Q: What does ML-r2SCAN give for Y₂Ag₈InSn intermetallic (P4̄m2, No. 115)?
A: The net magnetic moment μ is 0.000 μ_B/atom.

Task: estimate the ML-r2SCAN result for ZrZn₂Ru₅ intermetallic (I4/mmm, No. 139).
Answer: volume-normalized absorption cross section of a small nanosphere in water (400–700 nm) 9.6 μm²/μm³

Task: estimate the ML-r2SCAN result for Ca₄CuHg₄Mg₇O₁₆ (P4/mmm, No. 123).
Answer: ΔE(VB1–VB2) 0.587 eV

Q: What does ML-r2SCAN give for Ag₆Se₂Te (C2/c, No. 15)?
A: The density of electronic states at ε_F is 0.0131 per eV per atom.